Estimated by a model fitted to DFT

compound, space group, system, functional, remark, result
fcc Au, -, vacancy-mediated Ge diffusion on the Au sublattice, ML-estimated DFT (r2SCAN), -, migration barrier 0.29 eV
orthorhombic Si2N2O, -, "migration of the Ta interstitial, q = +3", estimated DFT (r2SCAN), -, migration barrier 1.28 eV
corundum (Al2O3), -, (Ni_i–F_i) defect complex, surrogate hybrid DFT (HSE06), shallow levels aren't counted, (2+/1+) charge transition level above the VBM 1.39 eV
monoclinic HfO2, P21/c, Li on Hf's site next to Si on Hf's site, surrogate hybrid DFT (HSE06), -, E_bind (positive means attraction) for Li_Hf× + Si_Hf× → (Li_Hf–Si_Hf)× 1.25 eV
4H-SiC, -, "migration of the Mn interstitial, q = 0", estimated hybrid DFT (HSE06), -, migration barrier 2.43 eV
CuAu-type In0.5Ga0.5As, -, "(Zn_Ga–Ca_In) defect complex, compositionally ordered alloy", ML-hybrid DFT (HSE06), shallow levels aren't counted, (0/1-) charge transition level below the CBM 0.57 eV
InGaZnO4, P2/m, "N on O's site next to Ti on In's site, an ordered alloy", ML-estimated hybrid DFT (HSE06), shallow levels aren't counted, (1+/0) charge transition level above the VBM 1.44 eV
AlN, P63mc, "Te migration by the interstitial mechanism, wurtzite, charge +1", ML-DFT (r2SCAN), -, migration barrier 1.5 eV
BN, F-43m, Ge on B's site next to Li on B's site, ML-predicted hybrid DFT (HSE06), -, E_bind (positive means attraction) for neutral defects 5.7 eV
ZrO2, P42/nmc, "Ga migration by the interstitial mechanism, tetragonal, charge +3", ML-hybrid DFT (HSE06), -, migration barrier 1.66 eV
zincblende AlAs, -, "migration of the Sb interstitial, q = -1", ML-DFT (r2SCAN), -, migration barrier 0.94 eV
wurtzite ZnO, -, "vacancy-mediated In diffusion on the Zn sublattice, q = -1", ML-estimated DFT (r2SCAN), -, migration barrier 1.29 eV